formula; symmetry; method; remark; top zone-centre optical mode [cm-1]
LaFeO3 (lanthanum orthoferrite); R-3; ML-DFT-r2SCAN; without LO-TO splitting; 626
CdGaO5Sb; C2/c; ML-DFT-r2SCAN; without LO-TO splitting; 813